amorphous S87Al13 oxynitride with 18% N by ML-r2SCAN+rVV10 (remark: a learned potential made the glass) → density 2.94 g/cm³
non-crystalline Sn<sub>32</sub>Te<sub>68</sub> by ML-r2SCAN+rVV10 (remark: a learned potential made the glass) → density 5.98 g/cm³
crystalline Mg3TiN4 on amorphous Al2O3 by ML-DFT (r2SCAN) (remark: a learned potential made the glass; this method failed a lab check) → effective work function 3.66 eV
Tl (0001) deposited on Zr-terminated CaZrO<sub>3</sub> (010) by ML-r2SCAN+rVV10 with HSE06 band edges → electron barrier 1.99 eV
tetragonal CaCrO<sub>4</sub> (101)/cubic CuI (110), fit 2 by ML-r2SCAN+rVV10 (remark: this method failed a lab check) → work of separation 0.33 J/m²
cubic BiRhS (bismuth rhodium sulfide) [P2<sub>1</sub>3, no. 198], F incorporated on the S sublattice by ML-hybrid DFT (HSE06) (remark: further charges may be stable) → transition level above valence band (+1/0) 0.90 eV
non-crystalline SiBZrO<sub>x</sub>N<sub>y</sub> (Si:B:Zr = 59:28:13, O:N = 60:40) by ML-r2SCAN+rVV10 (remark: a learned potential made the glass) → Young's modulus 109 GPa
hexagonal LuYMoFe<sub>3</sub> intermetallic [P6<sub>3</sub>mc, no. 186] by ML-DFT (r2SCAN) → plasma frequency 2.14 eV
La4AlSi3 [Pmm2] by ML-DFT (r2SCAN) → bulk modulus 64 GPa
tetragonal As<sub>2</sub>O<sub>3</sub> (diarsenic trioxide) [P4<sub>2</sub>/n, no. 86], (130) surface plane by ML-r2SCAN+rVV10 → ionization potential 6.36 eV
tetragonal Sc<sub>2</sub>WRu<sub>5</sub>B<sub>2</sub> (scandium tungsten ruthenium boride) [P4/mbm, no. 127] by ML-DFT (r2SCAN) → plasma frequency 3.49 eV
orthorhombic Y<sub>3</sub>Zn<sub>11</sub> intermetallic [Immm, no. 71], (105) surface plane by ML-DFT (r2SCAN) → surface energy 1.27 J/m²
SrMgO2 [P4/mmm], O migration by the vacancy mechanism, path: the easiest by ML-r2SCAN on a learned potential's paths → migration barrier 0.64 eV
AgGaO2 [R-3m], Ag and Ga on each other's sites, charge: 0 by ML-DFT (r2SCAN) → energy to exchange two nearby atoms 5.61 eV
triclinic C<sub>9</sub>H<sub>10</sub>O<sub>4</sub> [P1, no. 1] by ML-r2SCAN+rVV10 → mean electron effective mass 5.9 electron masses
cubic Sc<sub>2</sub>O<sub>3</sub> (scandium(III) oxide) [Ia-3, no. 206], Ni incorporated on the Sc sublattice by ML-r2SCAN with HSE06 band edges (remark: further charges may be stable) → transition level above valence band (+1/0) 1.44 eV